Machine-learning estimates, not calculations

compound; method; remark; work of separation [J/m²]
Ti(0001) on Al2O3(0001) (corundum structure); estimated r2SCAN+rVV10; this method failed a lab check: a work of adhesion's change between two substrates; 2.1
AgAlSe₂ (110) deposited on MgMoO₄ (110); estimated r2SCAN+rVV10; -; 0.6
Ru₂Si (001) deposited on KPrO₂ (10-14); estimated r2SCAN+rVV10; this method failed a lab check: work of separation; 1
Mg (10-11) deposited on ZrTe (11-20); estimated r2SCAN+rVV10; -; 1.2
HfSe₃ (001) deposited on RbLuSe₂ (0001); estimated r2SCAN+rVV10; -; 0.3
Pm-3m KMgF3(100) on P-3m1 Mg3Sb2(0001); estimated r2SCAN+rVV10; -; 0.7
Fm-3m ScS(100) on Pnma GdGaO3(001); estimated r2SCAN+rVV10; this method failed a lab check: work of separation; 1.8
P63/mmc Hf3Al3C5(0001) on P63/mmc La(0001); estimated r2SCAN+rVV10; -; 2.4
LaCu₂ (10-11) deposited on TaNi₃ (010); estimated r2SCAN+rVV10; -; 3.5
cubic CsPbBr₃ (110) deposited on Mg₂GeO₄ (110); estimated r2SCAN+rVV10; -; 1
Nb₃Sn (100) deposited on RbNdO₂ (0001); estimated r2SCAN+rVV10; this method failed a lab check: work of separation; 0.5
tetragonal MoO₂ (101) deposited on Er₂O₂Se (0001); estimated r2SCAN+rVV10; this method failed a lab check: work of separation; 1.7
C2/m NbAs2(20-1) on Fm-3m SrF2(110); estimated r2SCAN+rVV10; this method failed a lab check: work of separation; 0.3
AgMg (110)/Si-terminated RuSi (111) stack; estimated r2SCAN+rVV10; this method has passed no lab check, and failed one on pairs that react; 2.2
I4/mmm WSi2(101) on P-3m1 TiTe2(0001); estimated r2SCAN+rVV10; -; 0.6
HfMo₂ (100) deposited on HoS (100); estimated r2SCAN+rVV10; -; 2.5